## Pm$\bar{3}$m YPt$_{3}$(111) deposited on P6$_{3}$mc MgTe(11$\bar{2}$0)
ML-r²SCAN+rVV10 results
remark: this method failed a lab check
work of separation: 1.50 J/m²

## Fm$\bar{3}$m CaO(100) deposited on Fm$\bar{3}$m Fe$_{3}$Al(100)
ML-r²SCAN+rVV10 results
remark: this method failed a lab check
work of separation: 1.37 J/m²

## R$\bar{3}$m Y$_{2}$C(0001) deposited on C2/c PrNbO$_{4}$(110), coincidence cell 2
ML-r²SCAN+rVV10 results
remark: this method failed a lab check
work of separation: 1.34 J/m²

## P63/mmc GaSe(0001) on Fdd2 Ba3P4(110)
ML-r²SCAN+rVV10 results
remark: this method failed a lab check
work of separation: 0.29 J/m²

## P6$_{2}$22 TaGe$_{2}$(0001) deposited on P4$_{2}$/mnm TiO$_{2}$(110)
ML-r²SCAN+rVV10 results
remark: this method failed a lab check
work of separation: 1.24 J/m²

## Im-3m W(110) on Pnma NdScO3(100), fit 2
ML-r²SCAN+rVV10 results
remark: this method failed a lab check
work of separation: 2.06 J/m²

## I4$_{1}$/amd Sn(101) deposited on Pm$\bar{3}$m ZrRu(111)
ML-r²SCAN+rVV10 results
remark: this method failed a lab check
work of separation: 3.52 J/m²

## Fd$\bar{3}$m ZrW$_{2}$(110) deposited on I$\bar{4}$2d CuAlTe$_{2}$(110)
ML-r²SCAN+rVV10 results
remark: this method failed a lab check
work of separation: 2.78 J/m²

## I4/mmm Sr$_{2}$ZnN$_{2}$(001) deposited on P$\bar{4}$m2 HgCdTe$_{2}$(100) [zincblende (110)], coincidence cell 2
ML-r²SCAN+rVV10 results
remark: this method failed a lab check
work of separation: 0.63 J/m²

## Pmc21 AlGaN2(010) [wurtzite (10-10)] on Pm-3m ScPd3(110)
ML-r²SCAN+rVV10 results
remark: this method failed a lab check
work of separation: 2.79 J/m²

## P6$_{3}$/mcm Hf$_{5}$Ge$_{3}$(10$\bar{1}$0) deposited on R$\bar{3}$m Cs$_{2}$O(0001)
ML-r²SCAN+rVV10 results
remark: this method failed a lab check
work of separation: 0.46 J/m²

## F$\bar{4}$3m BAs(110) deposited on R$\bar{3}$c GaF$_{3}$(0001)
ML-r²SCAN+rVV10 results
remark: this method failed a lab check
work of separation: 1.43 J/m²